ML-r2SCAN meta-GGA predicts that Ca2Ag2In in C2/c has a lowest unscreened intraband plasma energy over electric-field directions of 3.2 eV.

ML-r2SCAN meta-GGA gives CaCuSn2 in Cmcm a lowest unscreened intraband plasma energy over electric-field directions of 3.1 eV.

ML-r2SCAN meta-GGA gives BaMoRhAs2 in I-4m2 a lowest unscreened intraband plasma energy over electric-field directions of 1.7 eV.

ML-r2SCAN meta-GGA gives MgMnRu2 in P4/mmm a lowest unscreened intraband plasma energy over electric-field directions of 3.6 eV.

ML-r2SCAN meta-GGA gives Mg6Pd5In in Immm a lowest unscreened intraband plasma energy over electric-field directions of 6.3 eV.

ML-r2SCAN meta-GGA gives Fe2Cu2Pd in Immm a lowest unscreened intraband plasma energy over electric-field directions of 5.6 eV.

ML-r2SCAN meta-GGA predicts that Pt3Au12Zn in P4/mmm has a lowest unscreened intraband plasma energy over electric-field directions of 6.4 eV.

ML-r2SCAN meta-GGA predicts that Hf2FeIr in P4/mmm has a lowest unscreened intraband plasma energy over electric-field directions of 4.3 eV.

ML-r2SCAN meta-GGA gives MoIr2Pt6 in P-31m a lowest unscreened intraband plasma energy over electric-field directions of 4.5 eV.

ML-r2SCAN meta-GGA gives Sr3Ag2Zn4 in C2/m a lowest unscreened intraband plasma energy over electric-field directions of 4.0 eV.

ML-r2SCAN meta-GGA predicts that HfPt4Sn3 in P4/mmm has a lowest unscreened intraband plasma energy over electric-field directions of 3.7 eV.

ML-r2SCAN meta-GGA gives ZrCuGe in C2/c a lowest unscreened intraband plasma energy over electric-field directions of 3.1 eV.

ML-r2SCAN meta-GGA predicts that Pd8Bi2Ge in C2/m has a lowest unscreened intraband plasma energy over electric-field directions of 3.5 eV.

ML-r2SCAN meta-GGA predicts that Hf3Ir2Si3 in Cmcm has a lowest unscreened intraband plasma energy over electric-field directions of 3.1 eV.

ML-r2SCAN meta-GGA predicts that Zr2CuAg3 in P42/mcm has a lowest unscreened intraband plasma energy over electric-field directions of 2.4 eV.

ML-r2SCAN meta-GGA gives Ti3Rh2Ni in P-3m1 a lowest unscreened intraband plasma energy over electric-field directions of 3.4 eV.